Source of all values: a machine-learned model estimating the named method's output, not calculations or measurements. Some random noise has been added.

With exchange and correlation described by ML-r2SCAN+rVV10, the relaxed separation work for Au(111) deposited over F impurities at 9.9e14 cm⁻² on TiO2-ended cubic perovskite-type SrTiO3(001) (remark: this method failed a lab check: a work of adhesion's change between two substrates) is 1.67 J/m².
Property: work of adhesion (energy per area to part the interface into relaxed surfaces, leaving the impurity where the energy is lower); system: MnP-type PtSi(111) covered first with O at 0.17 monolayer coverage and then with W(110) (remark: this method has passed no lab check, and failed one on pairs that react); ML-r2SCAN+rVV10 value: 3.24 J/m2.
If ML-r2SCAN+rVV10 is used for Ru(0001) deposited over O at 0.80 monolayer coverage on Si-ended X1 oxyorthosilicate-type La2SiO5(010) (remark: this method failed a lab check: a work of adhesion's change between two substrates), the resulting relaxed work of adhesion is 0.8 J/m².
Property: relaxed adhesion energy (work per area to split the interface, minimized over which surface keeps the impurity); system: an overlayer of Cd(0001) on LaOBr(001) (matlockite structure) with a sheet density of 1.7e14 Al atoms per cm² at the buried interface (remark: this method failed a lab check: a work of adhesion's change between two substrates); ML-r2SCAN+rVV10 value: 0.33 J/m2.
The predicted film-substrate work of separation (including relaxation, with the impurity remaining on the surface where it is more stable) for Co(0001) on BaO(001) (rock salt structure) with B at 0.20 monolayer coverage trapped beneath the film (remark: not checked against measurements), using ML-r2SCAN, is 2.66 J/m2.
With ML-r2SCAN, the relaxed work of separation for Pt(001) deposited over an amount of S equivalent to 1.12 ML on lithium niobate-type LiTaO3(10-10) (remark: not checked against measurements) is 0.07 J/m2.
The table lists the ML-r2SCAN work of separation (relaxed separated slabs minus the joined interface, per unit area, with the impurity on its preferred side) for the Ga(010)/SiC(11-20) (4H structure) boundary decorated with B at 12.1 atoms per nm² (remark: not checked against measurements) as 1.63 J/m².
As for TiSi(110) (FeB structure) covered first with Al at a coverage of 1/2 ML and then with Au(001) (remark: not checked against measurements), the relaxed film-substrate work of separation with ML-r2SCAN comes out at 1.8 J/m².
With ML-r2SCAN+rVV10, the impurity-modified work of separation for Zr-ended aluminium diboride-type ZrB2(0001) coated with Ru(0001), with a sheet density of 5.1e14 B atoms per cm² at the boundary (remark: this method has passed no lab check, and failed one on pairs that react) is 5.67 J/m².
Q: What is the ML-r2SCAN+rVV10 impurity-modified work of separation for the Mo(110)-on-tetragonal zirconia-type ZrO2(101) interface carrying S at 11.7 atoms per nm² (remark: this method failed a lab check: a work of adhesion's change between two substrates)? A: about 0.49 J/m2.
If ML-r2SCAN+rVV10 is used for Ta(110) on TiSi2(010) (C54 structure) with an amount of Mg equivalent to 0.62 ML trapped beneath the film (remark: this method has passed no lab check, and failed one on pairs that react), the resulting work of separation (relaxed, with the impurity staying on whichever surface gives the lower energy) is 2.5 J/m2.
Result for the Pd(001)/IrO2(110) (rutile structure) interface with Cl impurities at 8.0e14 cm⁻² (remark: this method has passed no lab check, and failed one on pairs that react), ML-r2SCAN+rVV10 level, relaxed work of separation (impurity left on the energetically preferred surface): about 0.96 J/m².
As for a film of Sr(111) on TaN-ended Ta2N(-12-11) (ε-Fe2N structure) with 4.9 atoms of Si per square nanometre at the interface (remark: not checked against measurements), the relaxed work of separation (impurity left on the energetically preferred surface) with ML-r2SCAN comes out at about 2.0 J/m².
